Machine-learning estimates, not calculations

compound; symmetry; case; functional; remark; result
monoclinic ZrO2; P21/c; fluorine–potassium complex (F_{O}–K_{Zr}); ML-HSE06; -; complex binding energy (positive means attraction) for neutral pair from neutral constituents 4.98 eV
monoclinic Ga1 In1 O4 Zn1; P2/m; vacancy–sodium complex (v_{Ga}–Na_{i}), alloy in an ordered configuration; estimated HSE06; shallow levels aren't counted; (-/2-) defect level above the top of the valence band 1.09 eV
cubic O3 Y2; Ia-3; oxygen-vacancy-assisted migration of oxygen-site chlorine, bixbyite, triply positive; ML-r²SCAN; -; migration barrier 1.71 eV
Te1 Zn1; -; zinc-vacancy-assisted migration of zinc-site lanthanum, singly negative; ML-r²SCAN; -; migration barrier 1.67 eV
HfSiO4; I41/amd; Mg on Si's site next to Y on Hf's site; surrogate HSE06; -; complex binding energy (positive means attraction) for (Mg_{Si}–Y_{Hf})^+ formed from Mg_{Si}^+ + Y_{Hf}^0 0.73 eV
alpha-quartz GeO2; P3121; interstitial C next to interstitial F; surrogate HSE06; -; complex binding energy (positive means attraction) for (C_{i}–F_{i})^- formed from C_{i}^0 + F_{i}^- 0.98 eV
4H-SiC; -; lithium–titanium complex (Li_{C}–Ti_{Si}); ML-estimated HSE06; shallow levels aren't counted; (-/2-) defect level above the top of the valence band 2.1 eV
monoclinic ordered Hf0.5Zr0.5O2; Pc; tungsten–vacancy complex (W_{Zr}–v_{Hf}), alloy in an ordered configuration; surrogate HSE06; shallow levels aren't counted; (3-/4-) defect level above the top of the valence band 4.39 eV
ceria (CeO2); -; scandium–yttrium complex (Sc_{Ce}–Y_{Ce}); surrogate HSE06; shallow levels aren't counted; (0/2-) defect level above the top of the valence band 1.12 eV
N1 Ti1; -; nitrogen-vacancy-assisted migration of nitrogen-site bismuth; surrogate r²SCAN; -; migration barrier 3.97 eV
zircon-type ZrSiO4; -; iron–lithium complex (Fe_{i}–Li_{i}); surrogate HSE06; shallow levels aren't counted; (+/-) defect level below the bottom of the conduction band 0.77 eV
CaF2; Fm-3m; Li on Ca's site next to interstitial Ca; ML-HSE06; -; complex binding energy (positive means attraction) for (Li_{Ca}–Ca_{i})^+ formed from Li_{Ca}^- + Ca_{i}^2+ 1.81 eV
zinc-blende GaAs; F-43m; Ga on As's site next to Ge on Ga's site; ML-predicted HSE06; -; complex binding energy (positive means attraction) for (Ga_{As}–Ge_{Ga})^- formed from Ga_{As}^2- + Ge_{Ga}^+ 1.16 eV
α-quartz SiO2; P3221; zirconium–chromium complex (Zr_{Si}–Cr_{i}); estimated HSE06; -; complex binding energy (positive means attraction) for (Zr_{Si}–Cr_{i})^- formed from Zr_{Si}^0 + Cr_{i}^- 1 eV
h-BN; P63/mmc; Ge on B's site next to a vacancy of N; ML-predicted HSE06; shallow levels aren't counted; (+/0) defect level above the top of the valence band 1.85 eV
Ge; -; substitutional arsenic atom neighboring interstitial vanadium; estimated HSE06; -; complex binding energy (positive means attraction) for (As_{Ge}–vanadium_{i})^0 formed from As_{Ge}^+ + vanadium_{i}^0 + e⁻ 0.44 eV
sinoite (Si2N2O); -; tin–zinc complex (Sn_{Si}–Zn_{Si}); ML-predicted HSE06; -; complex binding energy (positive means attraction) for neutral pair from neutral constituents 0.36 eV
rhombohedral Li1 O3 Ta1; R3c; gold hopping between interstitial positions, rhombohedral, singly negative; estimated HSE06; -; migration barrier 1.11 eV
beta-Si3N4; -; hafnium–chromium complex (Hf_{Si}–Cr_{i}); ML-HSE06; shallow levels aren't counted; (-/2-) defect level above the top of the valence band 4.94 eV
wurtzite GaN; P63mc; interstitial F next to interstitial N; surrogate HSE06; shallow levels aren't counted; (2+/+) defect level above the top of the valence band 0.94 eV
zinc-blende GaSb; F-43m; Cu on Ga's site next to a vacancy of Ga; surrogate HSE06; -; complex binding energy (positive means attraction) for (Cu_{Ga}–v_{Ga})^3- formed from Cu_{Ga}^2- + v_{Ga}^- -0.11 eV
TiO2; P42/mnm; F migration by the interstitial mechanism, rutile, charge -1; surrogate r²SCAN; -; migration barrier 0.71 eV
cubic C1 Ti1; Fm-3m; titanium-vacancy-assisted migration of titanium-site tin, rock-salt; estimated r²SCAN; -; migration barrier 5.19 eV
o-HfO2; Pca21; aluminum–arsenic complex (Al_{Hf}–As_{O}); ML-predicted HSE06; -; complex binding energy (positive means attraction) for neutral pair from neutral constituents 2.94 eV